Surrogate-model predictions

{"compound": "Ti3InN (110) (Pm-3m) on Ta2Se (001) (P4/nmm)", "method": "ML-estimated r²SCAN+rVV10", "interfacial work of separation [J/m²]": 2.03}